Estimates, from a fitted model

For each compound: ML-estimated ionization energy [electron-volts]; ML-estimated Debye temperature [kelvin]; ML-estimated Vickers hardness H_V [GPa]; ML-estimated volume per atom [Å³/atom]
Zn0.34Sn1.66N2: 5.4, 398, 10.4, 14.36
CsGaI4 (No. 62): 6.4, 102, 0.62, 45.8
B3BiS3H12Cl3N6: 7.1, 252, 1.12, 12.99
S2Te: 5.8, 177, 0.96, 26.2
Rb3SbF8: 8.4, 207, 0.80, 17.77
CdIBr: 7.3, 132, 0.442, 32.5